1. orthorhombic ordered W$_{0.5}$Mo$_{0.5}$Se$_{2}$ (Cmm2, orthorhombic), nickel dopant on a tungsten site (NiW): ML-r2SCAN+rVV10 with HSE06 band edges (remark: further charges may be stable) acceptor ionization energy (1-/0) 0.64 eV
2. monoclinic Ge1 Rb2 S4 (C2/m, monoclinic), absolute temperature 300 K: ML-r2SCAN+rVV10 κ$_{lat}$ without phonon-isotope scattering 0.81 W/mK
3. monoclinic B1 Ge2 Pt8(31-1) (C2/m, monoclinic): ML-r2SCAN E$_{vac}$ − E$_{F}$ 5.22 eV
4. Sr3CaTa2Zn9W (P2/m): ML-r2SCAN, from the Fermi surface mean free-carrier plasma frequency ω$_{pl}$ 2.62 eV